Neural-network predictions for materials that may not exist (not calculations)

Calculations on TaMnFeSi (tantalum manganese iron silicide) (space group No. 216) with ML-HSE06 hybrid DFT yield a n_max − n_min of 0.002.

With ML-r2SCAN and HSE06, we obtain for SrAg(SeO3)2 (space group No. 15) a n_max − n_min of 0.398.

Calculations on K2Ba2AlNi2P3O14 (space group No. 2) with ML-r2SCAN, of the electrons alone, at long wavelengths yield a n_max − n_min of 0.030.

With ML-HSE06 hybrid DFT, we obtain for ZnBeGe2S4 (space group No. 82) a n_max − n_min of 0.069.

With ML-r2SCAN meta-GGA, we obtain for In3Si3Ge3AsP2 (space group No. 60) a n_max − n_min of 0.084.

With ML-r2SCAN and r2SCAN+rVV10, we obtain for ordered SiSe0.5S1.5 (space group No. 6) a n_max − n_min of 0.438.

With ML-r2SCANh, of the electrons alone, at long wavelengths, we obtain for Lu2TiO5 (space group Pnna) a n_max − n_min of 0.046.

With ML-r2SCAN and r2SCAN+rVV10, we obtain for Cs3Al3Pb2Br3Cl13 (space group No. 52) a n_max − n_min of 0.031.

With ML-HSE06 hybrid DFT, we obtain for RbK2Br5 (rubidium potassium bromide) (space group No. 12) a n_max − n_min of 0.543.

With ML-r2SCAN and r2SCAN+rVV10, we obtain for Tl2InGaTe4 (thallium indium gallium telluride) (space group No. 125) a n_max − n_min of 0.146.

Calculations on LuMgLiS3 (space group R3m) with ML-HSEsol, of the electrons alone, at long wavelengths yield a n_max − n_min of 0.103.

With ML-r2SCAN meta-GGA, we obtain for Li4P2S6 (lithium hexathiohypodiphosphate) (space group No. 12) a n_max − n_min of 0.189.

With ML-r2SCAN meta-GGA, we obtain for Sr3Al4B4O16 (space group No. 146) a n_max − n_min of 0.052.

Calculations on RaSr2(CO3)2F2 (space group No. 63) with ML-r2SCAN meta-GGA yield a n_max − n_min of 0.088.

Calculations on Nb4H12Rh2C15O27 (space group No. 36) with ML-HSE06 hybrid DFT yield a n_max − n_min of 0.134.

With ML-r2SCAN meta-GGA, we obtain for KScF4 (potassium tetrafluoroscandate) (space group No. 121) a n_max − n_min of 0.011.